Estimates from a network trained on simulations (not simulated directly).

[ML-DFT (r2SCAN)] Sc2CoPt (No. 123): interband contribution to ε2 at 2 eV = 13.6